Compound & Symmetry & System & Method & Remark & Result \\
\hline
Fm-3m Rb2Se(110) on P-3m1 Ge2As2Te5(0001) & - & - & ML-r²SCAN+rVV10 with HSE06 band edges & - & valence band discontinuity ΔEv (positive if higher in Rb2Se) -0.4 eV \\
amorphous Se90Bi10 oxide & - & - & ML-r²SCAN+rVV10 & a learned potential made the glass & formation energy per atom (E_form) -1.1 eV per atom \\
Nb2V3Zn2 & C2/m & - & ML-DFT-r2SCAN & - & plasma energy ħω_p 2.8 eV \\
interface of AgNbO3 with LaScO3 on a (001) PrScO3 substrate & - & - & an ML model of a dielectric-dependent hybrid with spin–orbit coupling & this method failed a lab check & valence band discontinuity ΔEv (positive if higher in AgNbO3) 0.9 eV \\
Ca2N–1L-ZrS3 interface & - & - & ML-r²SCAN+rVV10 & - & unrelaxed work of adhesion 3.2 J m⁻² \\
BaHgO2 & P63/mcm & interstitial Ba & ML-r²SCAN with HSE06 band edges & further charges may be stable & acceptor ionization energy (−/0) 3.3 eV \\
LiMo6Se8Y & P1 & (001) surface, from the bulk band edges & ML-DFT-HSE06 & - & valence band maximum below the vacuum level 5.0 eV \\
Hg4MgOSe4 & P1 & - & ML-r²SCAN+rVV10 & - & modulus of rigidity (G) 12 GPa \\